# Values estimated by a neural network for real and hypothetical materials (not simulated directly)

Calculations on Ti9Ga9SiNi10Pb3 (P21) with ML-r2SCAN meta-GGA yield an E_form (SOC) of -0.49 eV atom⁻¹.
Calculations on Sr2Y6V3GaCo4 (Fm-3m) with ML-r2SCAN meta-GGA yield a spin polarisation at the Fermi level of 9 %.
With ML-r2SCAN meta-GGA, we obtain for ScAu2Si (Fm-3m) a small-sphere absorption in water over the 400–700 nm range of 16.8 μm²/μm³.
With ML-r2SCAN meta-GGA, we obtain for Cs2KAg2S5 (Pnnm) a ⟨ħω_LO⟩ of 16.5 meV.